Calculated results with some random noise added

Compound; System; Functional; Remark; Result
4H-SiC; F_C-V_Si complex; approximate HSE06; -; transition level above valence band (+2/+1) 0.75 eV
polar orthorhombic HfO2; Al at a Hf site next to F on the O site; approximate HSE06; the host may rearrange around Al_Hf–F_O(+2); energy of the +2/+1 transition above the valence band top 0.44 eV
bixbyite In2O3; F substituting for O paired with an O vacancy; approximate HSE06; -; location of ε(+2/+1) above the valence band edge 2.08 eV
wurtzite AlN; Ga on Al's site next to a vacancy of N; approximate HSE06; -; transition level above valence band (+3/+2) 1.22 eV
diamond cubic Si; Se_Si-V_Si complex; approximate HSE06; -; transition level above valence band (0/-1) 0.82 eV